Pnma LaInO3(001) on Fm-3m PbSe(110), fit 3
functional: ML-r²SCAN+rVV10 with HSE06 band edges
valence-band edge of LaInO$_{3}$ above that of PbSe: -2.27 eV

cubic PbSe(110) on top of tetragonal HgCdTe$_{2}$(100) [zincblende (110)]
functional: ML-r²SCAN+rVV10 with HSE06 band edges
valence-band edge of PbSe above that of HgCdTe$_{2}$: 0.14 eV